ML-r2SCAN with HSE06 band edges gives a bismuth-on-niobium antisite defect (Bi$_{\mathrm{Nb}}$) in orthorhombic calcium bismuth niobate (under the most favorable growth conditions for the defect) (remark: further charges may be stable) a formation energy with Fermi level in mid gap of 0.7 eV.
ML-r2SCAN with HSE06 band edges gives Fe vacancy in Nb2FePtSb2 in I-42d (in the growth that favours it most) (remark: further charges may be stable) a formation energy with Fermi level in mid gap of 1.8 eV.
ML-r2SCAN+rVV10 with HSE06 band edges predicts that scandium replacing selenium (Sc$_{\mathrm{Se}}$) in monoclinic As$_{2}$Se$_{3}$ (arsenic triselenide) in C2/m, monoclinic (under the most favorable growth conditions for the defect) (remark: further charges may be stable) has a formation energy with Fermi level in mid gap of 2.1 eV.
ML-r2SCAN+rVV10 with HSE06 band edges predicts that Se vacancy in Li4YSn2Se5S3 in P32 (in the growth that favours it most) (remark: further charges may be stable) has a formation energy with Fermi level in mid gap of 0.7 eV.
ML-r2SCAN+rVV10 with HSE06 band edges gives Al on Zn's site in Sr8BeAl16Zn7S40 in Pc (in the growth that favours it most) (remark: further charges may be stable) a formation energy with Fermi level in mid gap of -0.2 eV.
ML-r2SCAN with HSE06 band edges predicts that chlorine replacing oxygen (Cl$_{\mathrm{O}}$) in rhombohedral BaAl$_{2}$O$_{7}$B$_{2}$ in R32, rhombohedral (under the most favorable growth conditions for the defect) (remark: further charges may be stable) has a formation energy with Fermi level in mid gap of 1.6 eV.
ML-r2SCAN with HSE06 band edges gives interstitial F in TiO2 in C2/m (in the growth that favours it most) (remark: further charges may be stable) a formation energy with Fermi level in mid gap of 1.7 eV.
ML-r2SCAN with HSE06 band edges gives chromium replacing carbon (Cr$_{\mathrm{C}}$) in orthorhombic LiB$_{13}$C$_{2}$ in Imma, orthorhombic (under the most favorable growth conditions for the defect) (remark: further charges may be stable) a formation energy with Fermi level in mid gap of 3.3 eV.
ML-r2SCAN with HSE06 band edges gives Te on O's site in BaAl2(P2O7)2 in P-1 (in the growth that favours it most) (remark: further charges may be stable) a formation energy with Fermi level in mid gap of 3.4 eV.
ML-r2SCAN+rVV10 with HSE06 band edges predicts that nitrogen replacing sulfur (N$_{\mathrm{S}}$) in cubic TaAg$_{3}$S$_{4}$ in P$\bar{4}$3m, cubic (under the most favorable growth conditions for the defect) (remark: further charges may be stable) has a formation energy with Fermi level in mid gap of 2.9 eV.
ML-r2SCAN+rVV10 with HSE06 band edges predicts that Y vacancy in Y4SiTe8Pb in P1 (in the growth that favours it most) (remark: further charges may be stable) has a formation energy with Fermi level in mid gap of 1.0 eV.
an ML model of the study of a defect (r2SCAN, against HSE06's band edges) gives interstitial H in InS in I4/mmm (remark: further charges may be stable) a defect's formation energy in mid-gap, under the growth that favours it of 1.3 eV.
an ML model of the study of a defect (r2SCAN+rVV10, against HSE06's band edges) predicts that N on Te's site in Ag2MgSiTe4 in I-42m (remark: further charges may be stable) has a defect's formation energy in mid-gap, under the growth that favours it of 2.9 eV.
ML-r2SCAN with HSE06 band edges gives a vacant sulfur site (Va$_{\mathrm{S}}$) in monoclinic CuLaTeS in P2$_{1}$/c, monoclinic (under the most favorable growth conditions for the defect) (remark: further charges may be stable) a formation energy with Fermi level in mid gap of 2.3 eV.
an ML model of the study of a defect (r2SCAN, against HSE06's band edges, with one trapped carrier's self-interaction removed) gives Th on Si's site in Si3N4 in P31c (remark: further charges may be stable) a defect's formation energy in mid-gap, under the growth that favours it of 4.1 eV.
an ML model of the study of a defect (r2SCAN, against HSE06's band edges) predicts that interstitial H in As2S3O12 in P21/c (remark: further charges may be stable) has a defect's formation energy in mid-gap, under the growth that favours it of 1.1 eV.